Machine-learning estimates, not calculations

With surrogate r²SCAN+rVV10, we obtain for a Nb₃S₄ (11-20)/TiSe (10-10) junction a work of separation of 0.7 J/m^2.